cubic SrMg(110)/orthorhombic SrCaSn(100), fit 3 by ML-r²SCAN+rVV10 with HSE06 band edges (remark: this method failed a lab check) → Schottky barrier to the conduction band 0.1 eV
hexagonal thulium(0001)/trigonal silicon nitride (10-10) by ML-r²SCAN+rVV10 with HSE06 band edges (remark: this method failed a lab check; 4f levels left out) → Schottky barrier to the conduction band 3.3 eV